Rough figures, taken from calculations and perturbed at random

approximate HSE gives Hf on Ga's site next to In on Ga's site in β-Ga2O3 (space group C2/m) an association energy (> 0 is attractive) for neutral pair from neutral constituents of -0.08 eV. approximate HSE gives Al on Hf's site next to Mg on Hf's site in monoclinic HfO2 (space group P21/c) (remark: the host may rearrange around Al_Hf–Mg_Hf(0)) an association energy (> 0 is attractive) for neutral pair from neutral constituents of 1.01 eV. approximate HSE gives interstitial F in CaF2 (space group Fm-3m) (remark: the host may rearrange around F_i(+1)) a donor level (0/1+) above E_v of 0.5 eV. approximate HSE predicts that a pair made of a Be-on-B substitution and a C-on-As substitution in cubic BAs (remark: Be_B–C_As(0) may not be converged) has an association energy (> 0 is attractive) for neutral pair from neutral constituents of 1.13 eV. approximate HSE gives a magnesium divacancy in MgO (remark: v_Mg–v_Mg(0) can rearrange into a lower defect; the host may rearrange around v_Mg–v_Mg(0)) an association energy (> 0 is attractive) for V_Mg× + V_Mg× ⇌ (V_Mg–V_Mg)× of 1.25 eV. approximate HSE gives migration of the As interstitial in orthorhombic Si2N2O (space group Cmc21, no. 36) (q=-1) an energy barrier for migration along [0 0 1] of 1.34 eV. approximate HSE gives Cd on Ga's site next to a vacancy of Ga in wurtzite GaN (space group P63mc) (remark: Cd_Ga–v_Ga(-4) may not be converged; Cd_Ga–v_Ga can rearrange into a lower defect) a transition level (4−/3−) below E_c of 0.25 eV. approximate HSE predicts that a pair made of a Ca-on-La substitution and a Ca-on-La substitution in rhombohedral perovskite AlLaO3 has an association energy (> 0 is attractive) for Ca_La′ + Ca_La× ⇌ (Ca_La–Ca_La)′ of 0.42 eV. approximate HSE predicts that a pair made of a Si-site vacancy and a Li interstitial defect in α-quartz SiO2 (space group P3221, no. 154) (remark: the host may rearrange around v_Si–Li_i(+1); the host may rearrange around v_Si–Li_i(0)) has a donor level (0/1+) above E_v of 1.94 eV. approximate HSE gives La on Hf's site next to Mg on Hf's site in HfZrO4 (space group Pc) (an ordered alloy) an association energy (> 0 is attractive) for La_Hf′ + Mg_Hf′′ ⇌ (La_Hf–Mg_Hf)′′′ of 0.1 eV. approximate HSE predicts that a pair made of a Ge-site vacancy and a F interstitial defect in zinc blende Si0.5Ge0.5 (ordered arrangement of the alloy atoms) (remark: v_Ge–F_i(+1) can rearrange into a lower defect; v_Ge–F_i can rearrange into a lower defect) has a transition level (1−/1+) below E_c of 1.07 eV. approximate r²SCAN gives migration of the As interstitial in 3C-SiC (space group F-43m, no. 216) (q=+1, unpaired electrons: 2) (remark: If the spin changes on the way, to 0 unpaired electrons, the barrier in r2SCAN could be as low as 3.18 eV; If the spin changes on the way, to 0 unpaired electrons, the barrier in HSE06 could be as low as 3.10 eV) an E_m (3D) of 2.87 eV. approximate HSE predicts that C on N's site next to C on N's site in wurtzite AlN (space group P63mc) has an association energy (> 0 is attractive) for neutral pair from neutral constituents of 0.7 eV. approximate HSE predicts that a vacancy of O next to a vacancy of Y in cubic Y2O3 (space group Ia-3) has a triple acceptor level (3−/2−) below E_c of 0.11 eV. approximate HSE predicts that a pair made of a Li-on-Zn substitution and a H interstitial defect in ZnGaInO4 (space group P2/m, no. 10) (ordered arrangement of the alloy atoms) has an association energy (> 0 is attractive) for Li_Zn′ + H_i• ⇌ (Li_Zn–H_i)× of 0.61 eV. approximate HSE gives P on Ge's site next to a vacancy of Ge in diamond-cubic Ge (space group Fd-3m) an association energy (> 0 is attractive) for neutral pair from neutral constituents of 1.2 eV. approximate HSE predicts that a pair made of a Se-on-As substitution and a Ga-site vacancy in GaAs (remark: v_Ga can rearrange into a lower defect) has an association energy (> 0 is attractive) for Se_As• + V_Ga′′ ⇌ (Se_As–V_Ga)′ of 0.71 eV. approximate HSE gives a sulfur–tungsten divacancy in tungstenite (WS2) (space group P63/mmc, no. 194) an association energy (> 0 is attractive) for V_S× + V_W× ⇌ (V_S–V_W)× of 2.24 eV. approximate HSE gives a pair made of substitutional Ge and substitutional Zn in Si an association energy (> 0 is attractive) for neutral pair from neutral constituents of 0.2 eV. approximate r²SCAN predicts that migration of the Ni interstitial in ZnTe (q=0) has an E_m (3D) of 0.21 eV. approximate HSE gives a pair made of a C-on-O substitution and an O-site vacancy in alpha-Al2O3 (space group R-3c, no. 167) (remark: the host may rearrange around C_O–v_O(-2)) a double acceptor level (2−/1−) above E_v of 5.13 eV. approximate HSE gives Zn on In's site next to Zr on In's site in bixbyite In2O3 (space group Ia-3) an association energy (> 0 is attractive) for E_F at the CBM of 0.28 eV. approximate HSE gives a pair made of substitutional As and a C interstitial in diamond (C) a donor level (0/1+) above E_v of 1 eV. approximate HSE predicts that a pair made of a Mg-on-In substitution and a N-on-P substitution in InP has an association energy (> 0 is attractive) for E_F at the VBM of 0.47 eV.